Output of a DFT surrogate for possibly hypothetical materials:

ML-r2SCAN+rVV10 with HSE06 band edges run on mercuric sulfide [P3221], Li-for-Hg substitution (LiHg), in the growth that favours it most (remark: further charges may be stable) finished: formation energy with the Fermi level at midgap = 0.49 eV
ML-r2SCAN+rVV10 with HSE06 band edges run on Ga7Se10 [R32], S-for-Se substitution (SSe), in the growth that favours it most (remark: further charges may be stable) finished: formation energy with the Fermi level at midgap = 0.10 eV
an ML model of the study of a defect (r2SCAN, against HSE06's band edges, with one trapped carrier's self-interaction removed) run on Bi2Mo3O12 [P21/c], Ca on Bi's site (remark: further charges may be stable) finished: ΔE_f of the defect at midgap under optimal growth conditions for its formation = 0.71 eV
ML-r2SCAN with HSE06 band edges run on TcGd3O7 [Amm2], Gd monovacancy (VGd), in the growth that favours it most (remark: further charges may be stable) finished: formation energy with the Fermi level at midgap = 2.54 eV
ML-r2SCAN with HSE06 band edges run on ZnBeSi2P4 [I-4], As-for-Si substitution (AsSi), in the growth that favours it most (remark: further charges may be stable) finished: formation energy with the Fermi level at midgap = 0.90 eV
ML-r2SCAN with HSE06 band edges run on CuLa3SiS7 [P63], Cu monovacancy (VCu), in the growth that favours it most (remark: further charges may be stable) finished: formation energy with the Fermi level at midgap = -0.04 eV
ML-r2SCAN with HSE06 band edges run on BaCa3Si2 [Pmc21], interstitial Co, in the growth that favours it most (remark: further charges may be stable) finished: formation energy with the Fermi level at midgap = 1.26 eV
ML-r2SCAN+rVV10 with HSE06 band edges run on Ca2SiTe2Se2 [P21/m], Se monovacancy (VSe), in the growth that favours it most (remark: further charges may be stable) finished: formation energy with the Fermi level at midgap = 1.57 eV